Estimates for ideal, clean interfaces

ML-r2SCAN+rVV10 predicts that Ti(0001) on NbN(110) (rock salt structure) (remark: this method has passed no lab check, and failed one on pairs that react) has an ideal work of separation of 4.63 J m-2.
ML-r2SCAN+rVV10 gives HoTe (100) on top of TaTe<sub>4</sub> (100) an ideal work of separation of 0.74 J m-2.
ML-r2SCAN+rVV10 gives Ca<sub>2</sub>ZnN<sub>2</sub> (001) on top of KLaTe<sub>2</sub> (0001) an ideal work of separation of 0.29 J m-2.
ML-r2SCAN+rVV10 predicts that Bi<sub>2</sub>Ru<sub>2</sub>O<sub>7</sub> (111) on top of tetragonal MoO<sub>2</sub> (100) has an ideal work of separation of 1.05 J m-2.
ML-r2SCAN+rVV10 predicts that LaCuOS (101) on top of ZrS<sub>3</sub> (001) has an ideal work of separation of 0.58 J m-2.
ML-r2SCAN+rVV10 gives V (110) on Pd<sub>2</sub>Si (10−11) (remark: this method has passed no lab check, and failed one on pairs that react) an ideal work of separation of 3.94 J m-2.
ML-r2SCAN+rVV10 gives Ta<sub>5</sub>N<sub>6</sub> (0001) on top of KCl (100) (remark: this method failed a lab check: work of separation) an ideal work of separation of 0.87 J m-2.
ML-r2SCAN+rVV10 predicts that TaN (10-11) [P-62m] on top of CoSn<sub>2</sub> (100) has an ideal work of separation of 1.68 J m-2.
ML-r2SCAN+rVV10 gives the orthorhombic LaCrO3(001)/cubic CuCl(110) interface an ideal work of separation of 0.73 J m-2.
ML-r2SCAN+rVV10 gives LaMg<sub>3</sub> (110) on top of PdCoO<sub>2</sub> (0001) an ideal work of separation of 4.91 J m-2.
ML-r2SCAN+rVV10 predicts that ScGe<sub>2</sub> (021) on top of BaZrO<sub>3</sub> (110) (remark: this method failed a lab check: work of separation) has an ideal work of separation of 1.15 J m-2.
ML-r2SCAN+rVV10 predicts that P63/mmc Zr(0001) on P21/c XeF4(10-2) (remark: this method failed a lab check: work of separation) has an ideal work of separation of 9.62 J m-2.